* Li2LaYSe4 (P2/m): ML-r2SCAN+rVV10 electron effective mass m* 0.5 m₀
* Zn₃Ca₃Sb₄ (I-43d): ML-r2SCAN+rVV10 formation energy per atom -0.7 eV per atom
* amorphous W44B29Ir21Ta6: ML-r2SCAN (remark: a learned potential made the glass; the modulus is about 15% above a fully relaxed glass's) elastic modulus 246 GPa
* amorphous As68Al32 oxynitride with 40% N: an ML model of a learned potential mass density 3.9 g/cc
* Bi₂MgBa₂ (Cmc2₁), aluminum at the magnesium position (Al_Mg): ML-HSE06 (remark: further charges may be stable) transition level ε(+/0) measured from the VBM 1.0 eV
* RuNiGe (Cm): ML-r2SCAN intraband plasma frequency 3.3 eV
* amorphous Zr42Si20Ge25Ta13: ML-r2SCAN (remark: a learned potential made the glass) mass density 7.4 g/cc
* Mg(0001) contact to 1L-GeS: ML-r2SCAN+rVV10 ideal work of separation (unrelaxed) 0.7 J/m²